Surrogate-model predictions

With estimated r2SCAN+rVV10, we obtain for cubic HfRu (111) on a hexagonal Zn (10-10) substrate a work of separation of 3.68 J/m².

Calculations on orthorhombic CaAg (001) on a rhombohedral LaCuO3 (01-12) substrate with estimated r2SCAN+rVV10 yield a work of separation of 4.21 J/m².

Calculations on trigonal SrMg2Sb2 (0001) on a triclinic In4Sn3O12 (001) substrate with estimated r2SCAN+rVV10 yield a work of separation of 2.16 J/m².

Calculations on cubic NdMg2 (110) on a cubic PtAs2 (110) substrate with estimated r2SCAN+rVV10 (remark: this method failed a lab check: work of separation) yield a work of separation of 2.84 J/m².

Calculations on P42/mnm CrO2(110) on P4/mmm PdHg(110) with estimated r2SCAN+rVV10 yield a work of separation of 1.27 J/m².

With estimated r2SCAN+rVV10, we obtain for LiTaO3 (11−20) (lithium niobate type) with an Ir (111) overlayer (remark: this method failed a lab check: a work of adhesion's change between two substrates) a work of separation of 1.37 J/m².

With estimated r2SCAN+rVV10, we obtain for cubic TbZn (100) on a hexagonal Ti2InN (0001) substrate a work of separation of 3.48 J/m².

Calculations on cubic CoGa (110) on a cubic RbCl (100) substrate with estimated r2SCAN+rVV10 (remark: this method failed a lab check: work of separation) yield a work of separation of 0.3 J/m².

With estimated r2SCAN+rVV10, we obtain for P63/mmc Cr2AlC(0001) on R-3c LaCuO3(11-20) a work of separation of 4.81 J/m².

With estimated r2SCAN+rVV10, we obtain for tetragonal Zr2Ni (110) on a cubic SnTe (100) substrate (remark: this method failed a lab check: work of separation) a work of separation of 2.55 J/m².

Calculations on hexagonal Sc5Si3 (0001) on a cubic Fe (111) substrate with estimated r2SCAN+rVV10 yield a work of separation of 3.65 J/m².

With estimated r2SCAN+rVV10, we obtain for P4/mcc NbTe4(111) on Fm-3m Be2C(111) (remark: this method failed a lab check: work of separation) a work of separation of 0.51 J/m².